All values below are estimates from a machine-learned model of what the named method would give, not calculations or measurements. Some random noise has been added.

Q: What is the ML-DFT-HSE06 binding energy of the added interstitial for an extra S atom between lattice sites trapped by a vacancy decorated with two In on adjacent substitutional sites in diamond-cubic germanium (Fd-3m, no. 227) (remark: all defects neutral)? A: 3.8 eV.
Turning to interstitial Cl next to interstitial Cu in 2H-MoS2 (P63/mmc), the ML-DFT-HSE06 complex binding energy (positive if bound) for neutral pair from neutral constituents amounts to 0.80 eV.
Next is one Sc atom in an interstitial position trapped by a cluster of three Ge substituted next to a vacancy in diamond cubic Si (Fd-3m), where ML-DFT-HSE06 puts the sequential binding energy (energy with which the preformed neutral cluster holds one further neutral interstitial) at 3.2 eV.
The ML-r2SCAN+rVV10 value of the work of separation after relaxation for K (110) in contact with TaN (110) (rock salt type) across an interface containing 6.5e14 atoms/cm² of H (remark: this method has passed no lab check, and failed one on pairs that react) is 1.6 J/m2.
Going by ML-DFT-HSE06, the incremental binding energy (separate cluster and interstitial minus the combined complex, all neutral) for one Au atom in an interstitial position added to a dopant-vacancy complex of composition CV in diamond-cubic Ge (Fd-3m) should be 4.58 eV.
Within ML-DFT-HSE06, the pair binding energy for neutral pair from neutral constituents (energy released on pairing) for a pair made of substitutional Au on the Si site and substitutional As on the C site in 4H-silicon carbide comes to about 3.0 eV.
In the ML-DFT-HSE06 description of Mo_W-Sc_i in 2H-WS2, the binding energy (positive if they attract) (between neutral defects) is 1.3 eV.
What does ML-DFT-HSE06 give for the binding energy Eb (positive if bound) for neutral defects of Mg on Zr's site next to Y on Zr's site in monoclinic ZrO2 (P21/c)? -0.29 eV.
Turning to a pair made of Br incorporated on the O sublattice and F at an interstitial site in bixbyite In2O3 (Ia-3, no. 206), the ML-DFT-HSE06 binding energy (positive = bound) for neutral defects amounts to 1.9 eV.
Checked the ML-DFT-HSE06 binding energy (positive if they attract) (between neutral defects) for Sc on Ge's site next to interstitial H in zinc-blende SiGe (F-43m, an ordered alloy) and got 2.5 eV.
Result for the W_Ge-F_i complex in α-Ge, ML-DFT-HSE06 level, binding energy (positive if they attract) (between neutral defects): about 1.9 eV.
According to ML-r2SCAN+rVV10, the relaxed separation energy per unit area for the Ru (0001)-on-HfO$_{2}$ (001) (baddeleyite type) interface carrying an amount of H equivalent to 1/2 ML (remark: this method failed a lab check: a work of adhesion's change between two substrates) equals about 1.2 J/m2.
Here the interface segregation energy (lowest-energy interface site minus semiconductor bulk site) for an interstitial Mn atom at the interface that SiGe (110) forms with Re (remark: an idealized interface) is given by ML-DFT-r2SCAN as about -2.5 eV.
Within ML-DFT-HSE06, the association energy (neutral pair from neutral constituents, isolated defects minus complex) for zinc incorporated on the gallium sublattice next to interstitial platinum in zinc-blende gallium monoarsenide (F-43m, #216) comes to about 1.42 eV.
For the work of separation for the Pt (001)/In$_{2}$O$_{3}$ (0001) (corundum type) boundary decorated with 1/4 ML of Al (remark: not checked against measurements), the ML-DFT-r2SCAN value is 2.60 J/m2.
Turning to an interstitial Nb atom at the amorphous Ga$_{0.9}$Al$_{0.1}$O$_{1.5}$/Si (100) interface (remark: an idealized interface; a learned potential made the glass), the ML-DFT-r2SCAN segregation energy (dopant energy at the best interface site minus that inside the semiconductor) amounts to 0.0 eV.
This section concerns the (Cd_Zr + C_O) complex in ZrSiO₄ (I4₁/amd, tetragonal), whose Eb for neutral defects (positive means attraction) in ML-DFT-HSE06 is about 3.3 eV.
